Estimated by a model fitted to DFT

* Ru(0001)/anti-anatase-type Mo2N(001): estimated r2SCAN+rVV10 (remark: this method has passed no lab check, and failed one on pairs that react) interfacial work of separation 4.2 J m⁻²
* P6/mmm HfB2(0001) on I4/mcm CuAl2(110): estimated r2SCAN+rVV10 interfacial work of separation 3.9 J m⁻²
* tetragonal TaAs(103) with a cubic Co2FeAl(111) overlayer: estimated r2SCAN+rVV10 interfacial work of separation 3.3 J m⁻²
* orthorhombic PdGe(011) with a cubic Cu(100) overlayer: estimated r2SCAN+rVV10 interfacial work of separation 2.4 J m⁻²
* rhombohedral InF3(01-12) with a hexagonal SrAg5(0001) overlayer: estimated r2SCAN+rVV10 (remark: this method failed a lab check: work of separation) interfacial work of separation 1.8 J m⁻²
* orthorhombic OsAs2(010) with a 4H SiC(0001)B overlayer: estimated r2SCAN+rVV10 interfacial work of separation 3.3 J m⁻²
* rhombohedral RbLaS2(10-11) with a tetragonal CdSiAs2(110) overlayer: estimated r2SCAN+rVV10 interfacial work of separation 0.4 J m⁻²
* orthorhombic BiGaO3(010) with a tetragonal TiAl3(112) overlayer: estimated r2SCAN+rVV10 (remark: this method failed a lab check: work of separation) interfacial work of separation 0.6 J m⁻²
* Fm-3m ScAs(100) on P63/mmc Ti2AlC(0001): estimated r2SCAN+rVV10 interfacial work of separation 3.2 J m⁻²
* Fdd2 Y3Ge5(011) on Pnma PtGe(011): estimated r2SCAN+rVV10 interfacial work of separation 1.8 J m⁻²
* P4/mcc TaTe4(100) on Fm-3m Co2MnSi(111): estimated r2SCAN+rVV10 interfacial work of separation 2.1 J m⁻²
* cubic MgS(100) with an orthorhombic IrSi(011) overlayer: estimated r2SCAN+rVV10 (remark: this method failed a lab check: work of separation) interfacial work of separation 1 J m⁻²